Machine-learning estimates, not calculations

cubic C(110) on top of TbNiSb(110) / ML-estimated r2SCAN+rVV10 / work of interfacial separation: 3.11 J/m2
Pm-3m ScPt(111) on Cmcm HfTe5(010) / ML-estimated r2SCAN+rVV10 / work of interfacial separation: 1.54 J/m2
C2/m CuAl(10-1) on Pm-3m YbIn(110) / ML-estimated r2SCAN+rVV10 / work of interfacial separation: 2.14 J/m2
YAg(100) on top of Ge(111) / ML-estimated r2SCAN+rVV10 (remark: this method failed a lab check: work of separation) / work of interfacial separation: 2.85 J/m2
C-terminated antiperovskite-structured Ti3AlC(111) covered by Ca(111) / ML-estimated r2SCAN+rVV10 (remark: this method has passed no lab check, and failed one on pairs that react) / work of separation (WoS): 2.59 J/m2
MgB2(10-10) on top of CaBr2(010) / ML-estimated r2SCAN+rVV10 (remark: this method failed a lab check: work of separation) / work of interfacial separation: 0.59 J/m2
Pt2Te3(0001) on top of YCu5(10-10) / ML-estimated r2SCAN+rVV10 / work of interfacial separation: 1.6 J/m2
rock salt-structured HfN(001) covered by Sb(0001) / ML-estimated r2SCAN+rVV10 (remark: this method has passed no lab check, and failed one on pairs that react) / work of separation (WoS): 1.24 J/m2
antifluorite-structured Na2O(110) covered by Pt(001) / ML-estimated r2SCAN+rVV10 (remark: this method failed a lab check: a work of adhesion's change between two substrates) / work of separation (WoS): 1.8 J/m2
Nb3Sn(100) on top of TbN(100) / ML-estimated r2SCAN+rVV10 (remark: this method failed a lab check: work of separation) / work of interfacial separation: 2.54 J/m2
berlinite-structured GaPO4(01−12) covered by Pd(001) / ML-estimated r2SCAN+rVV10 (remark: this method failed a lab check: a work of adhesion's change between two substrates) / work of separation (WoS): 0.98 J/m2
Pt(100) on top of ZrIr3(110) / ML-estimated r2SCAN+rVV10 / work of interfacial separation: 5.22 J/m2
Ti3Ge(101) on top of WC(11-20) / ML-estimated r2SCAN+rVV10 / work of interfacial separation: 4.88 J/m2
Zr5Ge3(10-10) on top of SrTiN2(001) / ML-estimated r2SCAN+rVV10 (remark: this method failed a lab check: work of separation) / work of interfacial separation: 1.81 J/m2
R-3m B6As(01-12) on Fddd Ag2SeO4(001) / ML-estimated r2SCAN+rVV10 / work of interfacial separation: 2.89 J/m2
O-terminated delafossite-structured PtCoO2(0001) covered by Hf(0001) / ML-estimated r2SCAN+rVV10 (remark: this method has passed no lab check, and failed one on pairs that react) / work of separation (WoS): 5.91 J/m2
Fd-3m LuIr2(100) on Pm-3n Nb3Ge(110) / ML-estimated r2SCAN+rVV10 / work of interfacial separation: 5.36 J/m2
Cu2HgSiTe4(110) on top of CsAu(110) / ML-estimated r2SCAN+rVV10 / work of interfacial separation: 0.67 J/m2
Pm-3m TmIn3(100) on Fm-3m TaN(100) / ML-estimated r2SCAN+rVV10 / work of interfacial separation: 2.09 J/m2
Fm-3m ScSb(100) on Pm-3m MgPd(100) / ML-estimated r2SCAN+rVV10 / work of interfacial separation: 2.21 J/m2
Mg(0001) on top of Cr5B3(101) / ML-estimated r2SCAN+rVV10 / work of interfacial separation: 2.95 J/m2
HfW2(100) on top of Ar(111) / ML-estimated r2SCAN+rVV10 (remark: this method failed a lab check: work of separation) / work of interfacial separation: 0.28 J/m2
cubic ZrO2(110) on top of AlSb(110) / ML-estimated r2SCAN+rVV10 / work of interfacial separation: 1.31 J/m2
HfTe2(0001) on top of SrAs(10-10) / ML-estimated r2SCAN+rVV10 (remark: this method failed a lab check: work of separation) / work of interfacial separation: 0.65 J/m2